Machine-learning estimates, not calculations

| Formula | Method | Work of separation [J/m²] |
|---|---|---|
| hexagonal WB₂(0001) covered by orthorhombic Co₂Si(100) | surrogate r²SCAN+rVV10 | 5.6 |
| bcc Li(111) covered by hexagonal Co(0001) | surrogate r²SCAN+rVV10 | 2.1 |